Surrogate-model predictions

We ran estimated r²SCAN+rVV10 on Fm-3m La(100) on a P63/mmc AlTi4N3(0001) substrate and found that its interface separation energy is 2.64 J m⁻².
When V(110)/HfN(001) is calculated with estimated r²SCAN+rVV10 (remark: this method has passed no lab check, and failed one on pairs that react), the work of interfacial separation per unit area is 3.63 J m⁻².
When Cmcm ZrSi2(010) on a Pnma SrH2(100) substrate is calculated with estimated r²SCAN+rVV10 (remark: this method failed a lab check: work of separation), the interface separation energy is 1.97 J m⁻².
When La(001)/quartz-structured SiO2(0001) is calculated with estimated r²SCAN+rVV10 (remark: this method failed a lab check: a work of adhesion's change between two substrates), the work of interfacial separation per unit area is 0.31 J m⁻².